# Estimates from a network trained on simulations for possibly hypothetical materials (not simulated directly)

With ML-DFT (r2SCAN), we obtain for triclinic Pd10Cu7GaAl2 (P1) a Young's modulus of 147 GPa.
With ML-DFT (r2SCAN), we obtain for TiTcMnSi (F-43m) (remark: probably metallic, and in good metals electrons carry most of the heat) a minimum lattice thermal conductivity of 1.36 W/(m K).
With ML-DFT (r2SCAN), we obtain for orthorhombic AlAgMg2 (Amm2) a lowest plasma frequency of 5.78 eV.
Calculations on monoclinic Co6OF11 (Cm) (temperature: 300 K) with ML-r2SCAN+U yield a lattice thermal diffusivity of 1.65 mm²/s.
Calculations on V2MoRu (Fm-3m) with ML-DFT (r2SCAN) yield a transverse sound speed of 3.68 km/s.
With ML-DFT (r2SCAN), we obtain for tetragonal Tb4Na5Ge4O16F (I-4) an electron polaron binding of 146 meV.
With ML-DFT (r2SCAN), we obtain for cubic IrInMn2 (Fm-3m) (remark: probably metallic, and in good metals electrons carry most of the heat) a minimum lattice thermal conductivity of 0.750 W/(m K).
With ML-r2SCAN shifted to the HSE06 gap, we obtain for monoclinic Pb5Rh5Ag5Br12F18 (P2_1) a refractive index at 589 nm (along c) of 2.18.
Calculations on monoclinic Cd6As6POs2I3 (C2/c) with ML-r2SCAN+rVV10 yield a hole mass (along c) of 0.86 m_e.
With ML-DFT (r2SCAN), we obtain for tetragonal Bi2AcO4Br (P4/mmm) a predicted least direct gap with spin-orbit coupling of 1.77 eV.
Calculations on rhombohedral Sn3Sc10Sb9S5 (R3m) with ML-DFT (r2SCAN) yield a resistivity times mean free path along best axis of 30.0 ×10⁻¹⁶ Ω m².
With ML-r2SCAN+rVV10, we obtain for orthorhombic SnPd2S3 (Pmm2) an interband ε2 (5 eV) of 6.42.